ML-r2SCAN predicts that BaSrCa5CuSi (P3m1) has an elastic constant (C11) of 36 GPa.

ML-r2SCAN gives Ag6Rh7Mg4 (Im-3m, #229) an elastic constant (C11) of 171 GPa.

ML-r2SCAN predicts that SnIn2Ru3Y3 (Amm2, #38) has an elastic constant (C11) of 143 GPa.

ML-r2SCAN+U gives TaTi3O8 (P2/m, #10) an elastic constant (C11) of 363 GPa.

ML-r2SCAN gives Bi2RuCa2 (C2/m, #12) an elastic constant (C11) of 75 GPa.

ML-r2SCAN gives ordered Hf0.8Zr0.2Fe (P4/mmm, #123) an elastic constant (C11) of 323 GPa.

ML-r2SCAN predicts that Pt6Sn5Zn2Ti6Sc8 (P21/m, #11) has an elastic constant (C11) of 190 GPa.

ML-r2SCAN+rVV10 and r2SCAN gives Ba2Cu2SiMoSe8 (P21/c) an elastic constant (C11) of 57 GPa.

ML-r2SCAN predicts that Cu2Mg2Si (Immm, #71) has an elastic constant (C11) of 174 GPa.

ML-r2SCAN gives Hf7Sc7In8Re14Sb15 (I4mm) an elastic constant (C11) of 211 GPa.

ML-r2SCAN predicts that Ga12Hg2Ag2O21 (C2/c, #15) has an elastic constant (C11) of 225 GPa.

ML-r2SCAN gives PdYPrO4 (R3, #146) an elastic constant (C11) of 239 GPa.

ML-r2SCAN gives Au2RuY3 (P4/mmm, #123) an elastic constant (C11) of 156 GPa.

ML-r2SCAN gives Er3NdCa3N6 (P4mm, #99) an elastic constant (C11) of 221 GPa.

ML-r2SCAN predicts that Au2MoMg3 (P4/mmm, #123) has an elastic constant (C11) of 143 GPa.

ML-r2SCAN+rVV10 predicts that C14H16AlF2O6 (C2/c, #15) has an elastic constant (C11) of 27 GPa.

ML-r2SCAN predicts that InRu4Y5 (P4/mmm, #123) has an elastic constant (C11) of 183 GPa.

ML-r2SCAN gives AuAg14Pt (Amm2, #38) an elastic constant (C11) of 160 GPa.

ML-r2SCAN gives CaAg3Al3 (P21/m) an elastic constant (C11) of 115 GPa.

ML-r2SCAN predicts that Ga2Mo (P6222, #180) has an elastic constant (C11) of 276 GPa.

ML-r2SCAN gives Mo3Ni4As2P (P42/mnm, #136) an elastic constant (C11) of 333 GPa.

ML-r2SCAN predicts that Fe3Sc (R-3m, #166) has an elastic constant (C11) of 217 GPa.

ML-r2SCAN predicts that Sc5V4S6O7 (C2/m) has an elastic constant (C11) of 201 GPa.

ML-r2SCAN+rVV10 predicts that Sn2CuZnMnSr3Se8 (P23, #195) has an elastic constant (C11) of 64 GPa.